crystal & functional & remark & electron barrier [eV] \\
\hline
ZrOs$_{2}$/AlN(0001) & ML-r2SCAN with HSE06 band edges & this method failed a lab check & 2.9 \\